Within ML-r²SCAN+rVV10, CaYNaTe₃ (space group #11) is found to have a ΘD of 211 K. Within ML-r2SCAN, Ge8H5 (space group R-3m) is found to have a ΘD of 280 K. Ca₇MoN₈ (space group #225) was studied in ML-r2SCAN, where its ΘD equals 590 K. Ir₂NbGa (space group #139) was studied in ML-r2SCAN, where its ΘD equals 335 K. Rh₂Pt₂Se₇ (space group #227) was studied in ML-r2SCAN, where its ΘD equals 283 K. VMg₂Pd₉ (space group #123) was studied in ML-r2SCAN, where its ΘD equals 324 K. ZrPd₃ (space group #194) was studied in ML-r2SCAN, where its ΘD equals 366 K. Y₃MgZn₄ (space group #166) was studied in ML-r2SCAN, where its ΘD equals 309 K.